La2LiO6Sb (R-3) by ML-r²SCAN -> m*h,∥c 1.8 m_e
Fe7I12Te3 (P212121) by ML-r2SCAN+rVV10 -> m*h,∥c 8 m_e
Ag2BaSe2 (Fddd) by ML-r²SCAN -> m*h,∥c 1.1 m_e
CaPbTe2 (P4/nmm) by ML-r2SCAN+rVV10 -> m*h,∥c 1.6 m_e